Estimates, from a fitted model

For each compound: ML-estimated longitudinal sound velocity v_L [km/s]; ML-estimated atomic volume [Å³]
Ba0.42Ni4Sb7.91Sn4.09 (Im-3): 4.2 23
KAl3InBr13: 2.2 34
NaTeCl5: 2.7 29
HfY3N4: 7.2 13.4
Cu3BiSe4: 3.5 23
K3Ag2GeP3: 3.7 26
Ti2Co2P5: 7.5 13.7
TiCoSe: 5.5 14.5
Mg2.98Y0.02Sb2: 3.9 26
CuO3: 4.4 11.8
Rb0.97Te0.03Br: 2.6 41
YZr: 4.3 28
TiCo0.25Sb0.85P0.15Os: 5.0 17.0
CrNb3: 5.4 16.6
Co0.61Ni0.39: 5.9 11.0
Ag0.9Cu0.1BiSe2: 3.0 25
ZnZrNi2Sb2: 4.7 18.3
AlSbPt: 4.4 19.8
Rb0.8Li0.2Cl: 3.2 32
O4N: 3.0 13.7
Ba5Zn2Ni2Sb4As2: 3.6 29
CaNi0.8Co0.2Sb: 4.5 22
Re0.82Mo0.18C (Fm-3m): 6.8 10.2
Mn2GaC0.24N0.76: 5.6 11.9
Mg2Ge0.0395Si0.7505Sn0.2Sb0.01: 6.8 22
EuFe2As1.8P0.2: 3.9 18.2
BrCl3 (Cmc21): 2.4 29
Li4Bi5S10: 3.5 22
TiSbPd: 4.6 18.4
CsHoCdS3: 3.3 28
Rb3ZnBr5: 2.4 36
GeH2Zn2Te3O11: 3.9 12.9